Machine-learning estimates, not calculations

According to ML-predicted r²SCAN+rVV10, AgMg(110) bonded to calcium oxide (001) (remark: this method failed a lab check: a work of adhesion's change between two substrates) has an interface separation energy of 0.7 J/m^2.
At the ML-predicted r²SCAN+rVV10 level, cubic aluminum(110) on rhombohedral thallium antimony telluride (11-20) (remark: this method failed a lab check: work of separation) shows a work of separation per unit area of 0.7 J/m^2.
According to ML-predicted r²SCAN+rVV10, orthorhombic iron monoboride (001) on cubic yttrium dihydride (110) has a work of separation per unit area of 1.9 J/m^2.
According to ML-predicted r²SCAN+rVV10, cubic iron(110) on hexagonal vanadium diboride (10-12) has a work of separation per unit area of 4.4 J/m^2.
According to ML-predicted r²SCAN+rVV10, monoclinic Pd<sub>7</sub>Se<sub>2</sub>(001) on cubic ruthenium disulfide (100) (remark: this method failed a lab check: work of separation) has a work of separation per unit area of 1.8 J/m^2.
At the ML-predicted r²SCAN+rVV10 level, cubic rubidium hexachlorotellurate (110) on cubic thorium dioxide (111) shows a work of separation per unit area of 0.3 J/m^2.
According to ML-predicted r²SCAN+rVV10, 4H silicon carbide (10-10) on orthorhombic AgCu<sub>2</sub>PS<sub>4</sub>(110) has a work of separation per unit area of 1.8 J/m^2.
At the ML-predicted r²SCAN+rVV10 level, tetragonal dimolybdenum boride (211) on titanium disilicide (010) [Fddd] shows a work of separation per unit area of 4.1 J/m^2.
According to ML-predicted r²SCAN+rVV10, R-3 In6WO12(0001) on Fm-3m K2Se(111) has a work of separation per unit area of 0.5 J/m^2.
At the ML-predicted r²SCAN+rVV10 level, tetragonal Cu<sub>2</sub>CdGeTe<sub>4</sub>(110) on cubic indium arsenide (110) shows a work of separation per unit area of 0.7 J/m^2.
At the ML-predicted r²SCAN+rVV10 level, P-62m Yb3Si5(10-11) on P6/mmm ScB2(0001) shows a work of separation per unit area of 3.2 J/m^2.
According to ML-predicted r²SCAN+rVV10, tetragonal molybdenum dioxide (101) on trigonal SrGeTeO<sub>6</sub>(0001) (remark: this method failed a lab check: work of separation) has a work of separation per unit area of 0.6 J/m^2.
At the ML-predicted r²SCAN+rVV10 level, cubic iridium(100) on cubic sodium(100) shows a work of separation per unit area of 2 J/m^2.
At the ML-predicted r²SCAN+rVV10 level, strontium(111) bonded to yttrium orthovanadate (100) (remark: this method failed a lab check: a work of adhesion's change between two substrates) shows an interface separation energy of 1.3 J/m^2.
According to ML-predicted r²SCAN+rVV10, hexagonal cadmium sulfide (10-10) on tetragonal lead chlorofluoride (001) has a work of separation per unit area of 0.3 J/m^2.
According to ML-predicted r²SCAN+rVV10, tetragonal titanium trialuminide (101) on hexagonal boron nitride (0001) (remark: this method failed a lab check: work of separation) has a work of separation per unit area of 0.5 J/m^2.
At the ML-predicted r²SCAN+rVV10 level, antimony(0001) bonded to rhenium diboride (11−20) (remark: this method has passed no lab check, and failed one on pairs that react) shows an interface separation energy of 1.9 J/m^2.
According to ML-predicted r²SCAN+rVV10, cubic cobalt(100) on hexagonal Pt<sub>2</sub>Si<sub>3</sub>(10-10) has a work of separation per unit area of 3.4 J/m^2.
According to ML-predicted r²SCAN+rVV10, Pm-3m TiRe(100) on Im-3m Li(100) has a work of separation per unit area of 2.7 J/m^2.
According to ML-predicted r²SCAN+rVV10, Fd-3m CoCr2O4(110) on Fm-3m NaBr(110) has a work of separation per unit area of 0.7 J/m^2.
At the ML-predicted r²SCAN+rVV10 level, cubic LaPt<sub>2</sub>(110) on hexagonal AlTi<sub>4</sub>N<sub>3</sub>(0001) shows a work of separation per unit area of 4 J/m^2.
According to ML-predicted r²SCAN+rVV10, tetragonal potassium uranate (001) on cubic lead sulfide (111) has a work of separation per unit area of 0.3 J/m^2.
At the ML-predicted r²SCAN+rVV10 level, Fm-3m LaBi(100) on P4/mmm PdHg(101) shows a work of separation per unit area of 1.4 J/m^2.
According to ML-predicted r²SCAN+rVV10, cubic lead(111) on cubic beryllium sulfide (110) (remark: this method failed a lab check: work of separation) has a work of separation per unit area of 0.4 J/m^2.
According to ML-predicted r²SCAN+rVV10, Fm-3m Rh(110) on I4/m Zr5Te4(110) has a work of separation per unit area of 2.9 J/m^2.
According to ML-predicted r²SCAN+rVV10, trigonal calcium magnesium nitride (0001) on hexagonal zinc oxide (0001)A has a work of separation per unit area of 2.2 J/m^2.
At the ML-predicted r²SCAN+rVV10 level, orthorhombic copper monotelluride (001) on tetragonal diplatinum silicide (101) shows a work of separation per unit area of 0.9 J/m^2.
According to ML-predicted r²SCAN+rVV10, hexagonal titanium(10-10) on tetragonal barium titanate (210) (remark: this method failed a lab check: work of separation) has a work of separation per unit area of 3 J/m^2.
According to ML-predicted r²SCAN+rVV10, hexagonal cobalt(0001) on hexagonal LaZn<sub>5</sub>(0001) has a work of separation per unit area of 3.2 J/m^2.
At the ML-predicted r²SCAN+rVV10 level, Pm-3m HfIr3(100) on P63/mmc MnTe(10-12) (remark: this method failed a lab check: work of separation) shows a work of separation per unit area of 2.8 J/m^2.
At the ML-predicted r²SCAN+rVV10 level, cubic TiRe(111) on rhombohedral calcium hexafluoroplatinate (01-12) (remark: this method failed a lab check: work of separation) shows a work of separation per unit area of 4.8 J/m^2.
According to ML-predicted r²SCAN+rVV10, P4/mmm MnAl(001) on P4/mmm BaNb4O6(001) has a work of separation per unit area of 1.9 J/m^2.